Estimated by a model fitted to DFT

film of Ce (001) on Ta-terminated Ta₂B (001) / ML-estimated r2SCAN+rVV10 (remark: this method has passed no lab check, and failed one on pairs that react) / reversible work per unit area to separate the interface into two free surfaces 3.02 J/m2
SrSe (100) (Fm3̄m) with a BN (0001) (P6₃/mmc) overlayer / ML-estimated r2SCAN+rVV10 / work per unit area to separate the interface into two free surfaces 0.31 J/m2
Y₂C (0001) (R3̄m) with a TaB (001) (Cmcm) overlayer / ML-estimated r2SCAN+rVV10 / work per unit area to separate the interface into two free surfaces 2.69 J/m2
WS₂ (0001) (P6₃/mmc) with a Co₂FeSi (110) (Fm3̄m) overlayer / ML-estimated r2SCAN+rVV10 (remark: this method failed a lab check: work of separation) / work per unit area to separate the interface into two free surfaces 0.87 J/m2